Approximate values from a learned model (not first-principles results).

Calculations on rhombohedral NaLuS2(10-14)/cubic SrS(100) with ML-r2SCAN+rVV10 (remark: this method failed a lab check) yield a work of separation of 0.81 J/m². With ML-r2SCAN+rVV10, we obtain for bcc Cs(110)/orthorhombic SrCaGe(100) (remark: this method failed a lab check) a work of separation of 0.37 J/m². With ML-r2SCAN+rVV10, we obtain for P4/nmm TaMoN(001) on P42/mnm SnO2(110), fit 3 (remark: this method failed a lab check) a work of separation of 1.89 J/m². Calculations on β-BaO2H2(001)/trigonal SnS2(0001) with ML-r2SCAN+rVV10 (remark: this method failed a lab check) yield a work of separation of 0.28 J/m². Calculations on triclinic HfZrO4(001) [baddeleyite (001)]/chalcopyrite CaGeN2(110) with ML-r2SCAN+rVV10 (remark: this method failed a lab check) yield a work of separation of 2.18 J/m². With ML-r2SCAN+rVV10, we obtain for Fm-3m Ag(100) on Pm-3n Mo3Si(100) (remark: this method failed a lab check) a work of separation of 2.69 J/m². With ML-r2SCAN+rVV10, we obtain for MAX-phase Ti2GaN(0001)/cubic GaN(110) (remark: this method failed a lab check) a work of separation of 4.05 J/m². Calculations on I4/mcm SrS2(112) on P21/m ZrS3(001) with ML-r2SCAN+rVV10 (remark: this method failed a lab check) yield a work of separation of 0.40 J/m². With ML-r2SCAN+rVV10, we obtain for Fd-3m YNi2(110) on R-3m TlBiTe2(0001) (remark: this method failed a lab check) a work of separation of 2.06 J/m². Calculations on Cmmm Ta5B6(010) on P-3m1 La2O3(0001) with ML-r2SCAN+rVV10 (remark: this method failed a lab check) yield a work of separation of 1.89 J/m². Calculations on tetragonal BaNb4O6(001)/palmierite-type Sr3V2O8(01-12) with ML-r2SCAN+rVV10 (remark: this method failed a lab check) yield a work of separation of 1.03 J/m². Calculations on tetragonal TaAs(001)/rhombohedral Al2O3(0001) with ML-r2SCAN+rVV10 (remark: this method failed a lab check) yield a work of separation of 2.00 J/m². Calculations on rhombohedral KLaTe2(10-14)/monoclinic Ir4Si5(001) with ML-r2SCAN+rVV10 (remark: this method failed a lab check) yield a work of separation of 1.10 J/m². With ML-r2SCAN+rVV10, we obtain for tetragonal CdSnAs2(101)/tetragonal MgF2(101) (remark: this method failed a lab check) a work of separation of 0.31 J/m². With ML-r2SCAN+rVV10, we obtain for bixbyite Lu2O3(110)/orthorhombic perovskite YScO3(100) (remark: this method failed a lab check) a work of separation of 1.88 J/m². With ML-r2SCAN+rVV10, we obtain for hexagonal Ta4AlC3(0001)/tetragonal CuGaS2(110) (remark: this method failed a lab check) a work of separation of 2.66 J/m². With ML-r2SCAN+rVV10, we obtain for face-centered cubic Pt(111)/antifluorite Be2C(111) (remark: this method failed a lab check) a work of separation of 2.46 J/m². Calculations on cubic LiBr(100)/cubic CsH(100) with ML-r2SCAN+rVV10 (remark: this method failed a lab check) yield a work of separation of 0.27 J/m². With ML-r2SCAN+rVV10, we obtain for triclinic HfZrO4(001) [baddeleyite (001)]/2H delafossite AgAlO2(10-10) (remark: this method failed a lab check) a work of separation of 1.16 J/m². Calculations on cubic YPd3(111)/B2 NdHg(100) with ML-r2SCAN+rVV10 (remark: this method failed a lab check) yield a work of separation of 2.88 J/m². Calculations on antifluorite Na2O(111)/monoclinic NiPS3(001) with ML-r2SCAN+rVV10 (remark: this method failed a lab check) yield a work of separation of 0.34 J/m². Calculations on P6222 NbGe2(10-11) on Ibam SiS2(100) with ML-r2SCAN+rVV10 (remark: this method failed a lab check) yield a work of separation of 0.32 J/m². Calculations on cubic Ar(111)/tetragonal Ta2Ni(110) with ML-r2SCAN+rVV10 (remark: this method failed a lab check) yield a work of separation of 0.41 J/m². With ML-r2SCAN+rVV10, we obtain for cubic BaMoO3(100)/tetragonal BaMoO4(001) (remark: this method failed a lab check) a work of separation of 1.43 J/m².